According to an ML model of the study of adsorption in HSE06 (starting from r2SCAN's structures), the (101̄2) surface of trigonal tungsten nickel phosphide (WNiP₈) (space group P3̄1c) has an adsorption energy of C by HSE06 of 3.2 eV.

At the ML-r2SCAN+rVV10 level, amorphous Al59Ge26Sb15 oxide (remark: a learned potential made the glass) shows a Young's modulus of 123 GPa.

According to ML-r2SCAN, orthorhombic intermetallic Mg₆In₅Al (space group Immm) has a bulk modulus of 49 GPa.

According to ML-r2SCAN, Hf6Mg3Al2Zn10In (space group P4/mmm) has a predicted band gap of 0.0 eV.